Estimated by a model fitted to DFT

With ML-predicted r2SCAN+rVV10, we obtain for ScB2(0001)/RbLaO2(0001) (remark: this method failed a lab check: work of separation) a work of separation of 0.8 J m⁻².

With ML-predicted r2SCAN+rVV10, we obtain for ThIr5(11-21)/Cs(110) a work of separation of 1.3 J m⁻².

With ML-predicted r2SCAN+rVV10, we obtain for PtS(100)/Cs2PtCl6(111) a work of separation of 0.7 J m⁻².

With ML-predicted r2SCAN+rVV10, we obtain for LaNi2(111)/ScPdSb(110) (remark: this method failed a lab check: work of separation) a work of separation of 2.2 J m⁻².